At the ML-r²SCAN level, Hf3Al3In2Sn [Amm2] shows a reflectivity at the bottom of the spectral dip of 51.1 %.
At the ML-r²SCAN level, Ba3Au2Zn2 [C2/m] shows a reflectivity at the bottom of the spectral dip of 42.2 %.
At the ML-r2SCAN+rVV10 level, ordered Al3Se0.5S0.5 [Pbcm] shows a reflectivity at the bottom of the spectral dip of 62.9 %.
At the ML-r²SCAN level, Sc2Pd4SiSn [P-3m1] shows a reflectivity at the bottom of the spectral dip of 35.6 %.